# Estimates from a network trained on simulations for known or invented materials (not calculations)

InP/Cd0.5Mg0.5Se0.625Te0.375 on In0.625Ga0.375P(110) by ML-HSE06 + SOC (remark: this method failed a lab check) → electron barrier from the first layer into the second 0.06 eV
CsPd2Sb (space group P63/mmc) by ML-r2SCAN+rVV10 → plasma frequency 4.93 eV
Ga₃Pt₄Y₂Ge (space group #115) by ML-r2SCAN → bulk modulus 142 GPa
a-(ZrO₂)₀.₇₇(SrO)₀.₂₃ by ML-r2SCAN with HSE06's shift (remark: a learned potential made the glass; this method failed a lab check) → estimated Tauc gap 5.23 eV
V₈Ti (space group #12), single Ti ↔ V site swap, charge: 0 by ML-r2SCAN → energy to exchange two nearby atoms -0.12 eV
monolayer Bi2Se3 on NbC(100) by ML-r2SCAN+rVV10 with HSE06 band edges (remark: this method failed a lab check) → electron barrier -0.89 eV
(010) Mn₃SiSe₅ surface (space group #31) by ML-r2SCAN → surface energy 0.33 J/m²
Fe₂Mn₅S₈ (space group #139) by ML-HSE06 → estimated band gap 0.06 eV
Pt₂NiCo₇ (space group #123) by ML-r2SCAN → plasma frequency 6.12 eV
Y3Hf4N8 (space group R-3m), (11-20) surface by ML-r2SCAN+rVV10 → work function 2.59 eV
CuInGa5 (space group P4/mmm) by ML-r2SCAN → bulk modulus 63 GPa
Ti₃Ba₄O₁₀ (space group #42), Al substitutional on Ti (AlTi) by ML-r2SCAN with HSE06 band edges (remark: further charges may be stable) → transition level above valence band (0/-1) 0.85 eV
F-43m ZnSe(110) on P63mc CdSe(0001)A, fit 2 by ML-r2SCAN+rVV10 (remark: this method failed a lab check) → work of separation 0.39 J/m²
Sr2PdZnN (space group P21/m) by ML-r2SCAN → shear modulus 20.9 GPa
SnCa₂BaS₄ (space group #74) by ML-HSE06 → electronic permittivity 5.79
GaCuOSe (space group #14) by ML-r2SCAN → bulk modulus 43.0 GPa